InPO4(011)/ferroelectric orthorhombic ZrO2(100) heterojunction; ML-r²SCAN+rVV10 with HSE06 band edges; VBO (InPO4 − ZrO2): -0.04 eV
amorphous S39Ta38Zn23 oxide; ML-r2SCAN (remark: a learned potential made the glass); static dielectric constant: 10.9